Surrogate-model predictions for possibly hypothetical materials.

Formula, Space group, Theory, Longitudinal speed of sound [km s⁻¹]
orthorhombic CeRhAl, Pnma, ML-DFT (r2SCAN), 4.3
tetragonal Ti4ZnCo5Pt, P4/mmm, ML-DFT (r2SCAN), 5.7
orthorhombic Ba3Al3Ir4Pd, Pmm2, ML-DFT (r2SCAN), 3.5
Cu2SnSe2S, Imm2, ML-DFT (r2SCAN), 4.3
YNbO4, C2/c, ML-DFT (r2SCAN), 6.5
trigonal Sr5Al, P-3, ML-DFT (r2SCAN), 3.1
triclinic Ge7H5Br2KN2O3, P-1, ML-r2SCAN+rVV10, 2.8
tetragonal Pd6PtGa, P4/mmm, ML-DFT (r2SCAN), 4.4